Machine-learning estimates, not calculations

interface between In (101) and MgAl₂O₄ (001) / estimated r2SCAN+rVV10 (remark: this method failed a lab check: a work of adhesion's change between two substrates) / interfacial work of separation: 0.43 J/m²
monoclinic Pd₇Se₂ (101̄)/tetragonal Zr₃Si (100) / estimated r2SCAN+rVV10 / interfacial work of separation: 4.31 J/m²
rhombohedral Y₂C (0001)/antifluorite K₂S (111) / estimated r2SCAN+rVV10 (remark: this method failed a lab check: work of separation) / interfacial work of separation: 0.23 J/m²
interface between CuAu (101) and rutile-type GeO₂ (110) / estimated r2SCAN+rVV10 (remark: this method failed a lab check: a work of adhesion's change between two substrates) / interfacial work of separation: 0.92 J/m²
α-W (100)/palmierite-type Ba₃V₂O₈ (011̄2) / estimated r2SCAN+rVV10 (remark: this method failed a lab check: work of separation) / interfacial work of separation: 1.47 J/m²
L12 CuAu₃ (110)/cubic Cu₃NbS₄ (110) / estimated r2SCAN+rVV10 (remark: this method failed a lab check: work of separation) / interfacial work of separation: 1.3 J/m²
monoclinic NbTe₂ (201̄)/monoclinic CoGe (001) / estimated r2SCAN+rVV10 / interfacial work of separation: 1.4 J/m²
monoclinic Y₂Si₂O₇ (110)/cubic CaS (100) / estimated r2SCAN+rVV10 / interfacial work of separation: 0.86 J/m²
hexagonal Be (0001)/cubic Pd₁₃Te₃ (111) / estimated r2SCAN+rVV10 / interfacial work of separation: 3.49 J/m²
hexagonal Ta₅N₆ (0001)/orthorhombic Fe₃C (010) / estimated r2SCAN+rVV10 / interfacial work of separation: 3.3 J/m²
hexagonal Co (101̄1)/cubic GaN (110) / estimated r2SCAN+rVV10 (remark: this method failed a lab check: work of separation) / interfacial work of separation: 2.79 J/m²
cubic Fe (100)/hexagonal TaB₂ (0001) / estimated r2SCAN+rVV10 / interfacial work of separation: 5.02 J/m²